Estimates, from a fitted model

ML-estimated Young modulus [GPa]
Hf$_{0.7}$Zr$_{0.3}$B$_{2}$ is 536
Ta$_{5}$Gd is 140
Dy$_{3}$Nb$_{0.45}$Sb$_{0.55}$O$_{7}$ is 200
Li1.42In0.58 is 40
Ba0.42Ni4Sb10.4Sn1.6 is 110
NaTi$_{5}$SiB is 170
Sn$_{2}$CS is 64
Hg$_{0.9}$P$_{0.1}$ (P2$_{1}$/c) is 20